Machine-learning estimates, not calculations

cubic La (111)/tetragonal Zr2Si (101) by ML-estimated r2SCAN+rVV10 => work of separation 2.52 J/m²
hexagonal ZrB2 (11-20)/tetragonal Pd4Se (100) by ML-estimated r2SCAN+rVV10 => work of separation 4.53 J/m²
hexagonal TaSi2 (0001)/cubic CsPbCl3 (100) by ML-estimated r2SCAN+rVV10 (remark: this method failed a lab check: work of separation) => work of separation 1.11 J/m²
tetragonal Y2BiO2 (001)/monoclinic Hf2Te (001) by ML-estimated r2SCAN+rVV10 => work of separation 1.59 J/m²
cubic LaSn3 (100)/hexagonal WSe2 (0001) by ML-estimated r2SCAN+rVV10 (remark: this method failed a lab check: work of separation) => work of separation 0.72 J/m²
orthorhombic Nb2C (100)/hexagonal Hf2S (10-12) by ML-estimated r2SCAN+rVV10 => work of separation 3.53 J/m²
I4/mmm Ba2ZnN2(101) on P42/mnm NiF2(110) by ML-estimated r2SCAN+rVV10 => work of separation 0.62 J/m²
Fm-3m Co(110) on Fm-3m Ag(100) by ML-estimated r2SCAN+rVV10 => work of separation 2.6 J/m²
hcp Tl (10-10)/orthorhombic HfSi2 (010) by ML-estimated r2SCAN+rVV10 => work of separation 1.79 J/m²
cubic MnS (100)/pyrochlore Gd2Sn2O7 (110) by ML-estimated r2SCAN+rVV10 => work of separation 0.99 J/m²
tetragonal BaTiO3 (100)/tetragonal RbN3 (001) by ML-estimated r2SCAN+rVV10 => work of separation 0.67 J/m²
cubic ZnGa2O4 (110)/cubic CaS (100) by ML-estimated r2SCAN+rVV10 => work of separation 1.02 J/m²
rutile RuO2 (101)/hexagonal NdGa2 (0001) by ML-estimated r2SCAN+rVV10 => work of separation 4.26 J/m²
trigonal HfTe2 (0001)/cubic Ca (111) by ML-estimated r2SCAN+rVV10 => work of separation 1.68 J/m²
P3121 IrGe4(10-11) on P42/mnm MgF2(100) by ML-estimated r2SCAN+rVV10 (remark: this method failed a lab check: work of separation) => work of separation 0.32 J/m²
tetragonal NbPd3 (001)/L12 ThRh3 (100) by ML-estimated r2SCAN+rVV10 => work of separation 5.16 J/m²
fcc Cu (110)/α-MoGe2 (001) by ML-estimated r2SCAN+rVV10 => work of separation 3.05 J/m²
film of Co (0001) on Co-ended FeSi-type CoSi (111) by ML-estimated r2SCAN+rVV10 (remark: this method has passed no lab check, and failed one on pairs that react) => work of separation 3.75 J/m²
double perovskite Ca3WO6 (010)/perovskite LaLuO3 (100) by ML-estimated r2SCAN+rVV10 => work of separation 2.57 J/m²
cubic YZn (111)/413 MAX phase AlTi4N3 (0001) by ML-estimated r2SCAN+rVV10 => work of separation 3.42 J/m²
antiperovskite Ti3AlN (100)/monoclinic CuAl (10-1) by ML-estimated r2SCAN+rVV10 => work of separation 2.77 J/m²
P63/mmc Ti2AlC(0001) on Pm-3m ErMg(111) by ML-estimated r2SCAN+rVV10 => work of separation 3.08 J/m²
R-3m PdCoO2(01-12) on P63/mmc Hf(0001) by ML-estimated r2SCAN+rVV10 => work of separation 4.56 J/m²
Fd-3m NdMg2(110) on R-3m NaInSe2(10-14) by ML-estimated r2SCAN+rVV10 (remark: this method failed a lab check: work of separation) => work of separation 1.6 J/m²